Ba2Y11N8O5 [I23, no. 197], (111) surface | ML-PBEsol | specific surface energy 0.99 J/m^2